Estimated by a model fitted to DFT

ML-r2SCAN+rVV10 run on ThNi₂(101̄0) with a Co₂MnSi(110) overlayer finished: ideal work of separation = 4.23 J m⁻²
ML-r2SCAN+rVV10 run on Fm-3m Ir(110) on P4/nmm NdSF(001) (remark: this method failed a lab check: work of separation) finished: ideal work of separation = 2.18 J m⁻²
ML-r2SCAN+rVV10 run on TaB(001) with a V(110) overlayer finished: ideal work of separation = 5.24 J m⁻²
ML-r2SCAN+rVV10 run on Hf₅Te₄(110) with a FeAl₆(001) overlayer finished: ideal work of separation = 1.27 J m⁻²
ML-r2SCAN+rVV10 run on Ta(110) on Na2O(110) (antifluorite structure) (remark: this method failed a lab check: a work of adhesion's change between two substrates) finished: ideal work of separation = 1.91 J m⁻²
ML-r2SCAN+rVV10 run on NiSb₂(010) with a Ta₂C(0001) overlayer finished: ideal work of separation = 2.77 J m⁻²
ML-r2SCAN+rVV10 run on R-3m NaYS2(10-14) on P4/nmm NdOCl(001) finished: ideal work of separation = 0.7 J m⁻²
ML-r2SCAN+rVV10 run on ThP(100) with an Ir(111) overlayer finished: ideal work of separation = 3.6 J m⁻²
ML-r2SCAN+rVV10 run on Pnma IrSi(101) on P4/mmm BaNb4O6(100) finished: ideal work of separation = 2.71 J m⁻²
ML-r2SCAN+rVV10 run on LaSF(001) with an Ac(100) overlayer (remark: this method failed a lab check: work of separation) finished: ideal work of separation = 1.28 J m⁻²
ML-r2SCAN+rVV10 run on Fm-3m TiN(100) on Pnnm PtGe2(101) finished: ideal work of separation = 1.4 J m⁻²
ML-r2SCAN+rVV10 run on Sr₂Nb₅O₉(001) with an Ir(100) overlayer finished: ideal work of separation = 2.58 J m⁻²
ML-r2SCAN+rVV10 run on CaTiO₃(001) with a GaSb(110) overlayer finished: ideal work of separation = 0.49 J m⁻²
ML-r2SCAN+rVV10 run on RuGe(100) with a Ti₅Si₄(001) overlayer (remark: this method failed a lab check: work of separation) finished: ideal work of separation = 3.97 J m⁻²
ML-r2SCAN+rVV10 run on Co₂Si(101) with a Nb₅B₆(010) overlayer finished: ideal work of separation = 5.17 J m⁻²
ML-r2SCAN+rVV10 run on La₂SiO₅(101̄) with a Ru₇B₃(101̄0) overlayer (remark: this method failed a lab check: work of separation) finished: ideal work of separation = 1.55 J m⁻²
ML-r2SCAN+rVV10 run on NdCd(111) with a Sm(0001) overlayer finished: ideal work of separation = 1.99 J m⁻²
ML-r2SCAN+rVV10 run on ZnGa₂Se₄(100) with a ZrMo₂(110) overlayer (remark: this method failed a lab check: work of separation) finished: ideal work of separation = 2.29 J m⁻²
ML-r2SCAN+rVV10 run on Al(111) on Cu2O(111) (cuprite structure) (remark: this method failed a lab check: a work of adhesion's change between two substrates) finished: ideal work of separation = 2.04 J m⁻²
ML-r2SCAN+rVV10 run on Ga(100) with a V(110) overlayer finished: ideal work of separation = 3.51 J m⁻²
ML-r2SCAN+rVV10 run on ZrB₁₂(100) with an YZn(110) overlayer finished: ideal work of separation = 3.68 J m⁻²
ML-r2SCAN+rVV10 run on hexagonal MoTe₂(0001) with a TcP₃(100) overlayer finished: ideal work of separation = 0.48 J m⁻²
ML-r2SCAN+rVV10 run on I4/m Hf5Te4(110) on Fm-3m PrH2(110) finished: ideal work of separation = 1.06 J m⁻²
ML-r2SCAN+rVV10 run on LaPb₃(110) with a TiSe(101̄0) overlayer finished: ideal work of separation = 1.15 J m⁻²